Estimated by a model fitted to DFT

We ran ML-estimated HSE on the C_O–O_i pair in monoclinic O2Zr (P21/c) (remark: shallow levels aren't counted) and found that its transition level (2−/4−) above E_v is 3.9 eV. When the N_Al–Sc_Al pair in wurtzite AlN is calculated with ML-estimated HSE (remark: shallow levels aren't counted), the double donor level (2+/1+) above E_v is 1.13 eV. We ran estimated HSE on the Na_i–O_i pair in β-N4Si3 (remark: shallow levels aren't counted) and found that its transition level (1+/1−) above E_v is 1.73 eV. We ran surrogate HSE on the Sc_Hf–Mn_i pair in ferroelectric orthorhombic HfO2 (remark: shallow levels aren't counted) and found that its double acceptor level (1−/2−) above E_v is 4.78 eV. When the Se_Sb–Ga_i pair in cubic GaSb is calculated with surrogate HSE (remark: shallow levels aren't counted), the transition level (2+/0) above E_v is 0.57 eV. When the Hf_Ge–Mg_Ge pair in quartz-type GeO2 is calculated with ML-estimated HSE (remark: shallow levels aren't counted), the double acceptor level (1−/2−) above E_v is 3.2 eV. When the La_Hf–Ta_Si pair in hafnon (HfO4Si) is calculated with ML-HSE (remark: shallow levels aren't counted), the donor level (1+/0) above E_v is 0.21 eV. We ran ML-predicted HSE on the V_Mo–N_i pair in molybdenite (MoS2) (P63/mmc) (remark: shallow levels aren't counted) and found that its acceptor level (0/1−) above E_v is 0.4 eV. We ran ML-estimated HSE on Te on O's site next to interstitial Cr in α-quartz SiO2 (P3221) (remark: shallow levels aren't counted) and found that its triple donor level (3+/2+) above E_v is 0.01 eV. We ran surrogate HSE on the Ge_Ga–Ga_i pair in beta-Ga2O3 (remark: shallow levels aren't counted) and found that its transition level (2+/0) above E_v is 4 eV. We ran ML-estimated HSE on the Ti_W–Fe_i pair in 2H-Se2W (remark: shallow levels aren't counted) and found that its donor level (1+/0) above E_v is 0.13 eV. We ran ML-estimated HSE on As on N's site next to Y on Ga's site in wurtzite GaN (P63mc) (remark: shallow levels aren't counted) and found that its double donor level (2+/1+) above E_v is 0.12 eV. We ran estimated HSE on the B_Si–Mg_Si pair in 4H-CSi (remark: shallow levels aren't counted) and found that its double acceptor level (1−/2−) above E_v is 1.2 eV. When interstitial Cu next to interstitial Na in zinc-blende GaAs (F-43m) is calculated with surrogate HSE (remark: shallow levels aren't counted), the transition level (2+/0) above E_v is 0.98 eV. We ran ML-estimated HSE on the N_O–W_Y pair in cubic O3Y2 (Ia-3) (remark: shallow levels aren't counted) and found that its transition level (5+/4+) above E_v is 0.91 eV. We ran surrogate HSE on W on Al's site next to a vacancy of O in alpha-Al2O3 (R-3c) (remark: shallow levels aren't counted) and found that its donor level (1+/0) above E_v is 5.09 eV. We ran surrogate HSE on the Ge_Cu–S_O pair in cuprite Cu2O (remark: shallow levels aren't counted) and found that its donor level (1+/0) above E_v is 1.49 eV. We ran ML-estimated HSE on the Na_Ti–V_O pair in rutile O2Ti (remark: shallow levels aren't counted) and found that its transition level (1+/1−) above E_v is 0.78 eV. We ran ML-predicted HSE on the Re_In–Fe_i pair in zinc-blende InP (F-43m) (remark: shallow levels aren't counted) and found that its donor level (1+/0) above E_v is 1.02 eV. When the Na_Hf–Y_Zr pair in ordered Hf0.5Zr0.5O2 (Pc) (an ordered alloy) is calculated with ML-HSE (remark: shallow levels aren't counted), the double donor level (2+/1+) above E_v is 0.42 eV. When Si on Al's site next to interstitial Ni in zinc-blende AlAs (F-43m) is calculated with ML-estimated HSE (remark: shallow levels aren't counted), the double donor level (2+/1+) above E_v is 0.07 eV. We ran surrogate HSE on the Re_La–Cr_i pair in hexagonal La2O3 (remark: shallow levels aren't counted) and found that its transition level (3−/4−) above E_v is 5.22 eV. We ran ML-predicted HSE on Be on C's site next to interstitial O in C (Fd-3m) (remark: shallow levels aren't counted) and found that its double acceptor level (1−/2−) above E_v is 3.88 eV. When Be on Ga's site next to a vacancy of Ga in zinc-blende GaP (F-43m) is calculated with estimated HSE (remark: shallow levels aren't counted), the acceptor level (0/1−) above E_v is 0.69 eV.